Rough figures, taken from calculations and perturbed at random

crystal	symmetry	case	functional	remark	result
3C-carborundum	F-43m, cubic	Br_i diffusion, singly negative	approximate DFT-HSE06	The final single points moved r2SCAN's barrier by -0.14 eV, so it depends on the k-points, or on which electronic state a run finds	migration barrier (in all three dimensions) 0.45 eV
α-Al2O3	R-3c	C on O's site next to N on O's site	approximate DFT-HSE06	-	transition level above valence band (+1/0) 3.22 eV
diamond cubic elemental silicon	-	defect pair of a substitutional gold dopant and an interstitial lithium atom (Au_Si–Li_i)	approximate DFT-HSE06	-	binding energy (positive if they attract) (Au_Si(-1) + Li_i(+1) + e⁻ → Au_Si–Li_i(-1)) 1.52 eV